Output of a DFT surrogate for materials that may not exist (not first-principles results):

Formula, Symmetry, Case, Theory, Formation energy [eV]
Fe5OsBe4Si6, "P4/mmm, No. 123", "neutral Si vacancy, silicon-rich environment", ML-r²SCAN, 1.19
Na2Ti5B12, "R-3m, No. 166", "neutral Na vacancy, sodium-rich environment", ML-r²SCAN+rVV10, 0.96
Ca3YPd4, "Pm, No. 6", "neutral Y vacancy, yttrium-rich environment", ML-r²SCAN, 3.13
CdCu3O4, P3m1, "neutral O vacancy, O-rich", ML-r²SCAN, 1.88
NaHf2N3, "P-3m1, No. 164", "neutral N vacancy, nitrogen-rich environment", ML-r²SCAN, 4.31
SnW17Se36, "P-6m2, No. 187", "neutral Se vacancy, selenium-rich environment", ML-r²SCAN+rVV10, 2.50
VBO3, "P-62c, No. 190", "neutral O vacancy, oxygen-rich environment", ML-r²SCAN, 6.05
Th8Co3MnS4, "R-3m, No. 166", "neutral Th vacancy, thorium-rich environment", ML-r²SCAN+rVV10, 2.87